We used a machine-learned model to estimate what the named method would give for every value below; these are not calculations or measurements. Some random noise has been added.

ML-predicted r2SCAN solute segregation energy (energy with the dopant at its preferred interface site less that with it in the semiconductor) for the Mg-on-Si substitution at the boundary between Si(110) and a film of V3Si (remark: an idealized interface): -2.6 eV.
At the ML-predicted r2SCAN level, the work of separation (relaxed separated slabs minus the joined interface, per unit area, with the impurity on its preferred side) for the Fe(110)-on-Co2Si-type Ni2Si(210) interface carrying S impurities at 8.1e14 cm⁻² (remark: not checked against measurements) is about 0.89 J/m².
Applied to the Sc interstitial bound to a vacancy decorated with two Zn on adjacent substitutional sites in Si (remark: all defects neutral), ML-predicted HSE06 gives the interstitial trapping energy as 3.13 eV.
Based on ML-predicted r2SCAN, the relaxed work of separation (cost per unit area of detaching the film, with the impurity on the more favourable face) for the Bi(0001)/Ta-ended Ta2AlC(0001) (211 MAX structure) stack with P at an areal density of 6.5 nm^-2 between the layers (remark: not checked against measurements) is estimated at 0.4 J/m².
Based on ML-predicted r2SCAN, the bulk-to-interface transfer energy (dopant energy at the best interface site minus that in the semiconductor) for the F interstitial at the interface that Si(111) forms with HfN (remark: an idealized interface) is estimated at -2.68 eV.
Applied to the Pt_i defect next to the La_Ge substitutional defect in SiGe, ordered as zinc blende (the real alloy is random) (remark: all defects neutral), ML-predicted HSE06 gives the defect-pair binding energy as 2.6 eV.
Note on the Al-on-Si substitution at the Sc2Pt (relaxed from COD 2106085)/Si(110) interface (remark: an idealized interface): interface segregation energy (referenced to the dopant inside the semiconductor, negative if the best interface site attracts it) with ML-predicted r2SCAN is -1.10 eV.
Our ML-predicted HSE06 estimate of the neutral complex binding energy for the nearest-neighbour pair of one vanadium atom adsorbed on the sheet and an extra Fe atom on the monolayer in monolayer WS2 is about 3.2 eV.
For the nearest-neighbour pair of a single Cl interstitial and Br at a site normally held by O in hexagonal La2O3 (remark: all defects neutral), we find the ML-predicted HSE06 pair binding energy to be about 3.1 eV.
Property: pair binding energy (energy of the isolated neutral defects minus that of the neutral pair); system: a complex of Sb occupying one Hf site and interstitial Cu at nearest-neighbour separation in HfZrO4 (Pc); ML-predicted HSE06 value: 0.7 eV.
The table lists the ML-predicted HSE06 binding energy (cost of moving the two defects far apart, all species neutral) for the nearest-neighbour pair of substitutional H and Na on the Ge sublattice in germanium as about 2.0 eV.
With the ML-predicted HSE06 functional, the pairing energy (isolated neutral defects minus neutral pair, positive if bound) for one Co atom in place of a host Ge atom as a nearest neighbour of one Ta atom in place of a host Ge atom in SiGe (F-43m) works out to 1.9 eV.
For reference, the ML-predicted r2SCAN bulk-to-interface segregation energy for a single Zr interstitial at the interface between Os and Ge(111) (remark: an idealized interface) is -3.0 eV.
For anti-CdI2-type Ta2C(0001) covered first with O impurities at 1.1e15 cm⁻² and then with Cr(110) (remark: this method has passed no lab check, and failed one on pairs that react), we find the ML-predicted r2SCAN+rVV10 relaxed film-substrate work of separation to be 2.1 J/m2.
Question: For the Ir(001)-on-NaF(001) (rock salt structure) interface carrying Zr at 6.4 atoms per nm² (remark: not checked against measurements), what is the film-substrate work of separation (including relaxation, with the impurity remaining on the surface where it is more stable) in ML-predicted r2SCAN? Answer: about 0.8 J/m2.
The ML-predicted r2SCAN data give the segregation energy (energy change on moving the dopant from inside the semiconductor to its most stable interface site) for an extra Li atom between lattice sites where TaB2 meets Si(111) (remark: an idealized interface) as -0.4 eV.
The segregation energy (minimum dopant energy over interface sites minus its energy within the semiconductor) for MoAl5 on Si(111) with substitutional Bi at the interface (remark: an idealized interface), according to ML-predicted r2SCAN, is about -0.6 eV.
The work of separation after relaxation obtained with ML-predicted r2SCAN+rVV10 for the interface between Al(001) and TiSi2(111) (C54 structure) containing H at 2/3 monolayer coverage (remark: this method has passed no lab check, and failed one on pairs that react) is about 1.56 J/m².
